Ni67Si20Ta13 glass
functional: ML-r²SCAN
remark: a learned potential made the glass; the modulus is about 15% above a fully relaxed glass's
Young's modulus E: 146 GPa

amorphous H58Si25Mo11N6 (mass density 2.086 g cm⁻³)
functional: ML-r2SCAN+rVV10
remark: a learned potential made the glass
Young's modulus E: 83 GPa

amorphous Te86Se8Ag6
functional: ML-r2SCAN+rVV10
remark: a learned potential made the glass
Young's modulus E: 22 GPa

amorphous Si0.48B0.38Sc0.14O0.44N0.86
functional: ML-r2SCAN+rVV10
remark: a learned potential made the glass
Young's modulus E: 145 GPa

amorphous Si0.6N0.23H0.17 (mass density 2.613 g cm⁻³)
functional: ML-r2SCAN+rVV10
remark: a learned potential made the glass
Young's modulus E: 147 GPa

amorphous MgO0.61N0.26
functional: ML-r2SCAN+rVV10
remark: a learned potential made the glass
Young's modulus E: 114 GPa

amorphous S52Se32Ge16
functional: ML-r2SCAN+rVV10
remark: a learned potential made the glass
Young's modulus E: 11 GPa

amorphous B55Sr34Co11 oxide
functional: ML-r2SCAN+rVV10
remark: a learned potential made the glass
Young's modulus E: 51 GPa

amorphous Te41Al33S26
functional: ML-r2SCAN+rVV10
remark: a learned potential made the glass
Young's modulus E: 29 GPa

amorphous B0.4N0.27H0.33 (mass density 1.816 g cm⁻³)
functional: ML-r2SCAN+rVV10
remark: a learned potential made the glass
Young's modulus E: 114 GPa

amorphous Ni at 2.799 g/cm³
functional: ML-r2SCAN+rVV10
remark: a learned potential made the glass
Young's modulus E: 212 GPa

amorphous Si0.9H0.1 (mass density 2.191 g cm⁻³)
functional: ML-r2SCAN+rVV10
remark: a learned potential made the glass
Young's modulus E: 102 GPa

amorphous Ge51Se29S12As8
functional: ML-r2SCAN+rVV10
remark: a learned potential made the glass
Young's modulus E: 38 GPa

amorphous Al55Si19Lu16Ca10 oxide
functional: ML-r2SCAN+rVV10
remark: a learned potential made the glass
Young's modulus E: 109 GPa

amorphous Si74Al16Ti10
functional: ML-r²SCAN
remark: a learned potential made the glass; the modulus is about 15% above a fully relaxed glass's
Young's modulus E: 108 GPa

amorphous Sn57Al30In13 oxide
functional: ML-r2SCAN+rVV10
remark: a learned potential made the glass
Young's modulus E: 138 GPa